Estimated by a model fitted to DFT

1. 4H-SiC, S$_{Si}$–Sc$_{Si}$ complex: ML-estimated HSE06 binding energy of the complex (positive = bound) for n-type limit, E$_F$ = E$_c$ 0.46 eV
2. ZB GaAs, Sn$_{Ga}$–O$_{i}$ complex: ML-HSE06 binding energy of the complex (positive = bound) for (Sn$_{Ga}$–O$_{i}$)[+1] formed from Sn$_{Ga}$[+1] + O$_{i}$[0] 0 eV
3. α-quartz SiO$_2$, N$_{O}$–Be$_{i}$ complex: estimated HSE06 binding energy of the complex (positive = bound) for (N$_{O}$–Be$_{i}$)[−1] formed from N$_{O}$[−1] + Be$_{i}$[0] 0.55 eV
4. Hf1 O4 Zr1 (space group Pc), B$_{Zr}$–W$_{Hf}$ complex, ordered arrangement of the alloy atoms: estimated HSE06 binding energy of the complex (positive = bound) for (B$_{Zr}$–W$_{Hf}$)[−2] formed from B$_{Zr}$[−1] + W$_{Hf}$[−1] 0.17 eV
5. baddeleyite-type HfO$_2$, As$_{O}$–Cu$_{i}$ complex: surrogate HSE06 binding energy of the complex (positive = bound) for (As$_{O}$–Cu$_{i}$)[−2] formed from As$_{O}$[−1] + Cu$_{i}$[−1] 0.72 eV
6. c-In$_2$O$_3$, As$_{O}$–Cu$_{In}$ complex: surrogate HSE06 binding energy of the complex (positive = bound) for neutral pair from neutral constituents 3.5 eV
7. w-AlN, As$_{Al}$–Hf$_{Al}$ complex: ML-HSE06 binding energy of the complex (positive = bound) for E$_F$ = E$_v$ + E$_g$/2 -0.19 eV
8. diamond cubic Si, Ge$_{Si}$–Pt$_{Si}$ complex: ML-HSE06 binding energy of the complex (positive = bound) for p-type limit, E$_F$ = E$_v$ 0.01 eV